Machine-learning estimates, not calculations

* Sc2S3 (001)/GdGaO3 (100) interface: ML-predicted r2SCAN+rVV10 ideal work of separation (W_sep) 1.4 J m⁻²
* BaNiO3 (10-10)/Ba3P2O8 (0001) interface: ML-predicted r2SCAN+rVV10 ideal work of separation (W_sep) 0.8 J m⁻²
* Ag2BaS2 (10-11)/Ag3PSe4 (110) interface: ML-predicted r2SCAN+rVV10 ideal work of separation (W_sep) 0.5 J m⁻²
* RuB2 (110)/ScF3 (110) interface: ML-predicted r2SCAN+rVV10 (remark: this method failed a lab check: work of separation) ideal work of separation (W_sep) 1 J m⁻²
* TaS2 (0001)/MnGa (001) interface: ML-predicted r2SCAN+rVV10 ideal work of separation (W_sep) 2.4 J m⁻²
* Fd-3m HfMo2(111) on Fm-3m AgCl(100): ML-predicted r2SCAN+rVV10 (remark: this method failed a lab check: work of separation) ideal work of separation (W_sep) 2.9 J m⁻²
* CoAl(110) on Ti-ended Ti2AlN(0001) (211 MAX structure): ML-predicted r2SCAN+rVV10 (remark: this method has passed no lab check, and failed one on pairs that react) separation work 5 J m⁻²
* V3B4 (001)/Si (110) interface: ML-predicted r2SCAN+rVV10 (remark: this method failed a lab check: work of separation) ideal work of separation (W_sep) 4 J m⁻²
* RuO2 (101)/ZnCN2 (100) interface: ML-predicted r2SCAN+rVV10 (remark: this method failed a lab check: work of separation) ideal work of separation (W_sep) 0.9 J m⁻²
* MoB2 (10-14)/CrSBr (001) interface: ML-predicted r2SCAN+rVV10 (remark: this method failed a lab check: work of separation) ideal work of separation (W_sep) 0.4 J m⁻²
* Ti3SiC2 (10-12)/TiSi2 (111) (Fddd) interface: ML-predicted r2SCAN+rVV10 ideal work of separation (W_sep) 2.5 J m⁻²
* TaS2 (0001)/hexagonal CuAlO2 (11-20) interface: ML-predicted r2SCAN+rVV10 (remark: this method failed a lab check: work of separation) ideal work of separation (W_sep) 0.7 J m⁻²
* I4/mmm Cs2HgO2(110) on Pmc21 AlGaN2(010) [wurtzite (10-10)]: ML-predicted r2SCAN+rVV10 ideal work of separation (W_sep) 0.9 J m⁻²
* I4/mmm TiH2(112) on I41/amd Sn(110): ML-predicted r2SCAN+rVV10 ideal work of separation (W_sep) 1.6 J m⁻²
* Mg (0001)/monazite-structured LaPO4 (001): ML-predicted r2SCAN+rVV10 (remark: this method failed a lab check: a work of adhesion's change between two substrates) separation work 0.7 J m⁻²
* NaBr (100)/MgSb2O6 (001) interface: ML-predicted r2SCAN+rVV10 ideal work of separation (W_sep) 0.5 J m⁻²
* I41/a BaMoO4(001) on Fm-3m RbF(100): ML-predicted r2SCAN+rVV10 ideal work of separation (W_sep) 0.5 J m⁻²
* HfC (100)/Cu3Ge (001) interface: ML-predicted r2SCAN+rVV10 ideal work of separation (W_sep) 2.2 J m⁻²
* PdS2 (001)/SnO (001) interface: ML-predicted r2SCAN+rVV10 ideal work of separation (W_sep) 0.4 J m⁻²
* Pm-3m TmTl(111) on Im-3m Nb(100): ML-predicted r2SCAN+rVV10 ideal work of separation (W_sep) 2.7 J m⁻²
* Mg2Ge (110)/Sc2Se3 (001) interface: ML-predicted r2SCAN+rVV10 ideal work of separation (W_sep) 0.8 J m⁻²
* ZrSi (010)/HfB2 (11-20) interface: ML-predicted r2SCAN+rVV10 ideal work of separation (W_sep) 3.4 J m⁻²
* P21/c Pd7Se2(001) on Pnma ZrPtGe(100): ML-predicted r2SCAN+rVV10 ideal work of separation (W_sep) 4.3 J m⁻²
* TiRu (100)/La2O2S (0001) interface: ML-predicted r2SCAN+rVV10 (remark: this method failed a lab check: work of separation) ideal work of separation (W_sep) 1.9 J m⁻²
* IrGe (001)/Al (100) interface: ML-predicted r2SCAN+rVV10 ideal work of separation (W_sep) 3 J m⁻²
* P3121 IrGe4(10-10) on I4/mcm Ni2B(101): ML-predicted r2SCAN+rVV10 ideal work of separation (W_sep) 3 J m⁻²
* CoGe (100)/MgNb2O6 (100) interface: ML-predicted r2SCAN+rVV10 (remark: this method failed a lab check: work of separation) ideal work of separation (W_sep) 0.8 J m⁻²
* Pm-3m KTaO3(110) on I4/mmm Sr2TiO4(001): ML-predicted r2SCAN+rVV10 ideal work of separation (W_sep) 0.7 J m⁻²
* Pt2Ge (10-10)/HoS (100) interface: ML-predicted r2SCAN+rVV10 ideal work of separation (W_sep) 2.1 J m⁻²
* Pt2B (0001)/YCuS2 (001) interface: ML-predicted r2SCAN+rVV10 (remark: this method failed a lab check: work of separation) ideal work of separation (W_sep) 1.1 J m⁻²
* Ni3Sn4 (001)/Ti3InN (100) interface: ML-predicted r2SCAN+rVV10 ideal work of separation (W_sep) 3.2 J m⁻²
* Ta3B2 (111)/MgB4 (001) interface: ML-predicted r2SCAN+rVV10 (remark: this method failed a lab check: work of separation) ideal work of separation (W_sep) 5.1 J m⁻²